Neural-network predictions for known or invented materials (not first-principles results).

Task: estimate the ML-r2SCAN+rVV10 result for bilayer NaTlI4O12 (remark: this method failed a lab check).
Answer: separation energy per unit area 0.700 J m⁻²

Q: What does ML-r2SCAN give for NiAl4O7 in Pmn21?
A: The static dielectric constant is 5.82.

Task: estimate the ML-r2SCAN+rVV10 result for amorphous Ga12Cu79Te9 (remark: a learned potential made the glass).
Answer: formation energy 0.05 eV per atom

Task: estimate the ML-r2SCAN result for the crystalline Mo3WC4/a-HfO2 interface (remark: a learned potential made the glass; this method failed a lab check).
Answer: Φ_m,eff 4.32 eV

Task: estimate the ML model of the study of a defect (r2SCAN, against HSE06's band edges) result for a C-on-As substitution in monoclinic Ba4GeAs4 in C2 (remark: further charges may be stable).
Answer: formation energy of the defect with the Fermi level at mid-gap, under growth conditions that favour it 3.48 eV

Task: estimate the ML-r2SCAN with hybrid band edges result for the a-Zr0.7Mg0.3O1.7–SiGe interface (remark: a learned potential made the glass; this method failed a lab check).
Answer: ΔE_c (barrier for electrons) 1.83 eV

Task: estimate the ML-r2SCAN result for Ge at infinite dilution in hexagonal Ru in P6_3/mmc.
Answer: impurity solution energy relative to its pure element 0.22 eV

Task: estimate the ML-HSE06 result for a Co-on-Sr substitution in triclinic Y2SrSi3O10 in P-1 (remark: further charges may be stable).
Answer: (0/1-) thermodynamic transition level above the valence band edge 4.48 eV

Q: What does ML-HSE06 give for Li4TeO5 in C2/m?
A: The predicted energy band gap is 4.89 eV.

Task: estimate the ML-r2SCAN result for Na2NpIr3O12 in R-3m.
Answer: Drude plasma energy ħΩ_p 1.61 eV

Task: estimate the ML-r2SCAN with hybrid band edges result for the a-B0.8Hf0.2O1.6–GaN interface (remark: a learned potential made the glass; this method failed a lab check).
Answer: ΔE_c (barrier for electrons) 3.85 eV

Task: estimate the ML-r2SCAN+rVV10 with HSE06 band edges result for a Zr5Si3(10-10)/HgI2(001) Schottky contact (remark: this method failed a lab check).
Answer: Φ_Bn 0.12 eV